A fitted model's guesses.

AlOTe (P2$_{1}$/c) / ML-r2SCAN meta-GGA / modulus of elasticity: 58 GPa
RhSi(111)/TaP(103) interface / ML-r²SCAN+rVV10 / work function difference (RhSi minus TaP): -0.05 eV